All results below come from a machine-learned surrogate that estimates what the named method would give; none is a calculation or measurement. Some random noise has been added.

In surrogate r2SCAN, the work of separation after relaxation associated with Pb(111) on Ti-ended Mn5Si3-type Ti5Si3(10-11) with F impurities at 4.9e14 cm⁻² trapped beneath the film (remark: not checked against measurements) is 0.5 J/m².
The surrogate r2SCAN+rVV10 prediction for the film-substrate work of separation (including relaxation, with the impurity remaining on the surface where it is more stable) of an overlayer of Sr(111) on W2B(101) (CuAl2 structure) with B at 1.62 monolayer coverage at the buried interface (remark: this method has passed no lab check, and failed one on pairs that react) is 2.8 J/m2.
Result for an overlayer of Fe(110) on α-MoB-type MoB(112) with 7.8e14 atoms/cm² of C at the buried interface (remark: not checked against measurements), surrogate r2SCAN level, separation energy per unit area (after relaxation, impurity kept on the side that minimizes the energy): 3.53 J/m2.
The value we adopt for the surrogate r2SCAN relaxed separation energy per unit area of an interface holding an amount of S equivalent to 0.86 ML between Mg(0001) and W-ended tungsten carbide-type WC(0001) (remark: not checked against measurements) is about 0.44 J/m2.
The value we adopt for the surrogate r2SCAN work of adhesion (energy per area to part the interface into relaxed surfaces, leaving the impurity where the energy is lower) of the interface between Co(0001) and CrB-type VB(111) containing N at 14.3 atoms per nm² (remark: not checked against measurements) is 2.61 J/m2.
Question: For a film of W(110) on orthorhombic perovskite-type LaScO3(100) with Mg at a dose of 3.3e14 cm^-2 at the interface (remark: this method failed a lab check: a work of adhesion's change between two substrates), what is the relaxed film-substrate work of separation in surrogate r2SCAN+rVV10? Answer: 1.2 J/m2.
